Estimates for ideal, clean interfaces

{"compound": "bcc W(110) grown on hexagonal WSe2(0001)", "method": "ML-predicted r2SCAN+rVV10", "remark": "this method failed a lab check: work of separation", "work of separation [J/m²]": 1.16}
{"compound": "NaCl-type ThGe(100) grown on tetragonal BaS3(001)", "method": "ML-predicted r2SCAN+rVV10", "remark": "this method failed a lab check: work of separation", "work of separation [J/m²]": 1.83}
{"compound": "TaN(10-10) [P-6m2] grown on cubic CoAl(110)", "method": "ML-predicted r2SCAN+rVV10", "work of separation [J/m²]": 2.46}
{"compound": "Fd-3m MgCu2(111) on Pmc21 AlGaN2(100) [wurtzite (11-20)]", "method": "ML-predicted r2SCAN+rVV10", "remark": "this method failed a lab check: work of separation", "work of separation [J/m²]": 1.82}
{"compound": "MAX-phase Ti2AlN(10-10) grown on rock-salt TbTe(100)", "method": "ML-predicted r2SCAN+rVV10", "work of separation [J/m²]": 1.06}
{"compound": "P63/mmc Zr(10-11) on P31c Si3N4(10-10)", "method": "ML-predicted r2SCAN+rVV10", "remark": "this method failed a lab check: work of separation", "work of separation [J/m²]": 3.83}
{"compound": "P6/mmm LaGa2(10-11) on C2/c Ba2ZnO3(001)", "method": "ML-predicted r2SCAN+rVV10", "remark": "this method failed a lab check: work of separation", "work of separation [J/m²]": 1.25}
{"compound": "tetragonal Ta2Si(112) grown on trigonal SnSe2(0001)", "method": "ML-predicted r2SCAN+rVV10", "remark": "this method failed a lab check: work of separation", "work of separation [J/m²]": 2.99}
{"compound": "tetragonal Mn2Au(001) grown on tetragonal NbAs(101)", "method": "ML-predicted r2SCAN+rVV10", "work of separation [J/m²]": 3.13}
{"compound": "orthorhombic CaAg(010) grown on tetragonal PbClF(001)", "method": "ML-predicted r2SCAN+rVV10", "remark": "this method failed a lab check: work of separation", "work of separation [J/m²]": 1}
{"compound": "B20 PdGa(110) grown on cubic BaSe(100)", "method": "ML-predicted r2SCAN+rVV10", "remark": "this method failed a lab check: work of separation", "work of separation [J/m²]": 0.9}
{"compound": "F-43m CdSe(100) on C2/c GdNbO4(110)", "method": "ML-predicted r2SCAN+rVV10", "work of separation [J/m²]": 0.74}